Output of a DFT surrogate for materials that may not exist (not first-principles results):

[ML-r2SCAN+rVV10] a-Al₀.₅₈Bi₀.₂Si₀.₁₇Hf₀.₀₅O₁.₄₉₂N₀.₀₇₉ (remark: a learned potential made the glass): Young's modulus E = 109 GPa